| compound | space group | case | theory | remark | result |
|---|---|---|---|---|---|
| ZrCo3C | Pm-3m | - | ML-r2SCAN meta-GGA | - | electrical resistivity at 300 K 36.1 micro-ohm cm |
| Er₂MgS₄ | Fd3̄m | S-site vacancy (V_S), defect formation energy minimized over growth conditions | ML-r2SCAN+rVV10 with HSE06 band edges | further charges may be stable | energy of defect formation with the Fermi level at the gap centre 0.42 eV |
| Fe(110) deposited on tetragonal zirconia-structured ZrO₂(001) | - | - | ML-r2SCAN+rVV10 with HSE06 band edges | - | E_c − E_F at the interface 1.29 eV |
| RhPd₉Cu₂ | P4/mmm | (110)-oriented surface | ML-r2SCAN meta-GGA | - | surface formation energy 1.78 J/m2 |
| Rb₂Cd₂TeO₆ | C2/m | - | ML-r2SCAN meta-GGA | without LO-TO splitting | ω_max(Γ) 609 cm^-1 |
| Ti3SnO7 | P21/m | (100) surface | ML-r2SCAN+U | - | E_vac − E_VBM 5.77 eV |
| In0.3125Al0.6875As0.8125Sb0.1875/InAs0.375P0.625 on In0.6875Al0.3125As(001) | - | - | ML-HSE06 + SOC | this method failed a lab check | barrier height for electrons going from In₀.₃₁₂₅Al₀.₆₈₇₅As₀.₈₁₂₅Sb₀.₁₈₇₅ to InAs₀.₃₇₅P₀.₆₂₅ -0.64 eV |
| Rb₆SnPt₄SeS₆ | Ibam | neutral Rb-site vacancy (V_Rb), Rb-rich conditions | ML-r2SCAN+rVV10 | - | formation energy E_f 2.70 eV |
| Ag2SnTe3 | Cc | - | ML-r2SCAN+rVV10 | - | G 11.7 GPa |
| La6BiGe3Se2 | C2/m | - | ML-r2SCAN+rVV10 | - | predicted E_gap 0.00 eV |
| Au(111) deposited on BaO(001) | - | - | ML-r2SCAN+rVV10 with HSE06 band edges | - | E_c − E_F at the interface 2.56 eV |
| amorphous As15Zr9Se73Te3 | - | - | ML-r2SCAN+rVV10 | a learned potential made the glass | energy of formation -0.18 eV/atom |
| PtAs₂(100) (Pa3̄) on a Ni₃P(100) (I4̄) substrate, lattice match 2 | - | - | ML-r2SCAN+rVV10 | this method failed a lab check | work of separation 2.51 J/m2 |
| InGa₃O₆ | C2 | (201̄)-oriented surface | ML-r2SCAN meta-GGA | - | surface formation energy 1.05 J/m2 |
| PdBi₂ | C2/m | - | ML-r2SCAN meta-GGA | - | electrical resistivity at 300 K 34.5 micro-ohm cm |
| Sc₂Se₂O₉ | P1̄ | Cl substituting for O (Cl_O), defect formation energy minimized over growth conditions | ML-r2SCAN with HSE06 band edges | further charges may be stable | energy of defect formation with the Fermi level at the gap centre 1.99 eV |
| amorphous Ge15As13S72 | - | - | ML-r2SCAN+D3 | a learned potential made the glass | ΔE_f -0.13 eV/atom |
| a-Te₀.₄₁Sb₀.₂₉Ge₀.₂₂Se₀.₀₈ | - | - | ML-r2SCAN+rVV10 | a learned potential made the glass | mass per unit volume 5.67 g/cm³ |
| Ca₄LuSi₃NiAu | P1 | - | ML-r2SCAN meta-GGA | - | formation energy -0.65 eV/atom |
| ScNb₃C₃ | I4₁32 | (100)-oriented surface | ML-r2SCAN meta-GGA | - | surface formation energy 1.99 J/m2 |
| Zr2GaCo2NiIr2 | I4/m | - | ML-r2SCAN meta-GGA | - | predicted E_gap 0.00 eV |
| ZnV₂O₂F₈ | P1̄ | (010)-oriented surface, from the bulk band edges | ML-r2SCAN+rVV10 | - | E_vac − E_VBM 9.83 eV |
| NiRhIn₄ | I422 | - | ML-r2SCAN meta-GGA | - | formation energy -0.26 eV/atom |
| ZnAuF₅ | P1 | - | ML-r2SCAN meta-GGA | - | G 16.3 GPa |